Task: estimate the ML-HSE06 with spin–orbit coupling result for the interface of gallium antimonide with In$_{0.8125}$Ga$_{0.1875}$As$_{0.8125}$Sb$_{0.1875}$ on GaSb(110) (remark: this method failed a lab check).
Answer: hole barrier from the first layer into the second 0.42 eV

Task: estimate the ML-HSE06 with spin–orbit coupling result for the interface of AlGaAs (25% Al) with InAlP (81.25% In) on GaAs(001) (remark: this method failed a lab check).
Answer: hole barrier from the first layer into the second 0.33 eV

Q: What does ML-HSE06 with spin–orbit coupling give for the interface of In$_{0.125}$Ga$_{0.875}$As$_{0.4375}$P$_{0.5625}$ with Al$_{0.5625}$Ga$_{0.4375}$As$_{0.125}$Sb$_{0.875}$ on InP(001) (remark: this method failed a lab check)?
A: The hole barrier from the first layer into the second is -0.50 eV.

Q: What does ML-HSE06 with spin–orbit coupling give for the interface of In$_{0.9375}$Al$_{0.0625}$As$_{0.1875}$P$_{0.8125}$ with In$_{0.375}$Al$_{0.625}$As$_{0.75}$P$_{0.25}$ on GaAs(001) (remark: this method failed a lab check)?
A: The hole barrier from the first layer into the second is 0.10 eV.